Surrogate-model predictions

Q: What does surrogate r2SCAN+rVV10 give for ZrTe2(0001) on top of LaZn5(11-21)?
A: The work of separation is 0.9 J/m².

Task: estimate the surrogate r2SCAN+rVV10 result for LaH2(110) on top of Ag2ZnSnS4(001) (remark: this method failed a lab check: work of separation).
Answer: work of separation 1.5 J/m²

Task: estimate the surrogate r2SCAN+rVV10 result for Au(111) on top of AgAlTe2(101) (remark: this method failed a lab check: work of separation).
Answer: work of separation 1 J/m²

Task: estimate the surrogate r2SCAN+rVV10 result for Im-3m Nb(111) on P4/nmm BiOCl(001) (remark: this method failed a lab check: work of separation).
Answer: work of separation 1.1 J/m²

Task: estimate the surrogate r2SCAN+rVV10 result for ZrNi3(0001) on top of AlSb(111)B (remark: this method failed a lab check: work of separation).
Answer: work of separation 2.2 J/m²

Task: estimate the surrogate r2SCAN+rVV10 result for HfB2(10-11) on top of P(010) (remark: this method failed a lab check: work of separation).
Answer: work of separation 1.4 J/m²

Task: estimate the surrogate r2SCAN+rVV10 result for CaF2(110) on top of KMgH3(110).
Answer: work of separation 0.7 J/m²

Task: estimate the surrogate r2SCAN+rVV10 result for Re(0001)/rutile-type SnO2(100) (remark: this method failed a lab check: a work of adhesion's change between two substrates).
Answer: work of separation 2.9 J/m²

Q: What does surrogate r2SCAN+rVV10 give for TiIr3(100) on top of TiGa3(101)?
A: The work of separation is 4.8 J/m².

Q: What does surrogate r2SCAN+rVV10 give for TaNi2(001) on top of BaSnF6(10-10) (remark: this method failed a lab check: work of separation)?
A: The work of separation is 0.7 J/m².

Task: estimate the surrogate r2SCAN+rVV10 result for VB(010) on top of LaPt2(100).
Answer: work of separation 3.5 J/m²

Task: estimate the surrogate r2SCAN+rVV10 result for C2/m CuAl(10-1) on P63/mmc Ta3AlC2(0001).
Answer: work of separation 3.8 J/m²

Q: What does surrogate r2SCAN+rVV10 give for LiI(100) on top of LaSeF(10-12)?
A: The work of separation is 0.7 J/m².

Task: estimate the surrogate r2SCAN+rVV10 result for Fm-3m Co2MnSi(110) on P21/c Pb2O3(100) (remark: this method failed a lab check: work of separation).
Answer: work of separation 1.8 J/m²

Task: estimate the surrogate r2SCAN+rVV10 result for cubic TaN(100) on top of SrZrN2(10-14) (remark: this method failed a lab check: work of separation).
Answer: work of separation 1.3 J/m²

Task: estimate the surrogate r2SCAN+rVV10 result for Hf2Ge(112) on top of CrB4(001).
Answer: work of separation 4.5 J/m²

Task: estimate the surrogate r2SCAN+rVV10 result for ThRh3(100) on top of LuNiSb(100) (remark: this method failed a lab check: work of separation).
Answer: work of separation 3.6 J/m²

Q: What does surrogate r2SCAN+rVV10 give for Cs2P3(111) on top of CdBr2(0001)?
A: The work of separation is 0.3 J/m².

Task: estimate the surrogate r2SCAN+rVV10 result for PdTe(10-11) on top of V2MoO8(010) (remark: this method failed a lab check: work of separation).
Answer: work of separation 0.7 J/m²

Q: What does surrogate r2SCAN+rVV10 give for Pa-3 MgSe2(100) on I213 Hg3S2Cl2(100)?
A: The work of separation is 1 J/m².

Task: estimate the surrogate r2SCAN+rVV10 result for NiO(100) on top of PbBrF(001).
Answer: work of separation 0.5 J/m²

Q: What does surrogate r2SCAN+rVV10 give for P63/mcm Zr5Al3C(10-10) on Pnnm CrB4(100)?
A: The work of separation is 4.8 J/m².

Task: estimate the surrogate r2SCAN+rVV10 result for HfIr3(100) on top of Ag2O3(010) (remark: this method failed a lab check: work of separation).
Answer: work of separation 7.5 J/m²

Task: estimate the surrogate r2SCAN+rVV10 result for P2/c ScTaO4(010) on R-3c NdAlO3(0001).
Answer: work of separation 1.9 J/m²

Task: estimate the surrogate r2SCAN+rVV10 result for Nb(100) on top of MgF2(101) (remark: this method failed a lab check: work of separation).
Answer: work of separation 0.8 J/m²

Q: What does surrogate r2SCAN+rVV10 give for SnF3(110) on top of AgInSe2(110)?
A: The work of separation is 0.3 J/m².

Q: What does surrogate r2SCAN+rVV10 give for Nb2B3(010) on top of TaB(001)?
A: The work of separation is 4.8 J/m².

Task: estimate the surrogate r2SCAN+rVV10 result for Fe(100) on top of Ca2SiO4(100) (remark: this method failed a lab check: work of separation).
Answer: work of separation 0.7 J/m²

Task: estimate the surrogate r2SCAN+rVV10 result for Nb5Si3(101) on top of IrGe(011).
Answer: work of separation 3.8 J/m²

Q: What does surrogate r2SCAN+rVV10 give for Rh(001) on LaGaO3(010) (orthorhombic perovskite structure) (remark: this method failed a lab check: a work of adhesion's change between two substrates)?
A: The work of separation is 2.4 J/m².

Task: estimate the surrogate r2SCAN+rVV10 result for Fm-3m Au(100) on R3m NiS(02-21).
Answer: work of separation 1.4 J/m²

Q: What does surrogate r2SCAN+rVV10 give for TaB(111) on top of SrPd2(100)?
A: The work of separation is 3 J/m².